Approximate values from a learned model

crystal  space group  method  remark  result
Al2CaSiSb4  Pmn21  ML-GW (G0W0 from r2SCAN)  -  predicted band gap 1.34 eV
Hf0.59Si0.35Ca0.06O1.94 glass  -  ML-r2SCAN with HSE06's shift  a learned potential made the glass; this method failed a lab check  predicted Tauc gap 5.84 eV